Surrogate-model predictions

{"formula": "GeTe(11-20) [R3m]/SrZn2As2(10-11) [P-3m1] junction", "xc": "surrogate r2SCAN+rVV10", "interface separation energy [J/m²]": 0.49}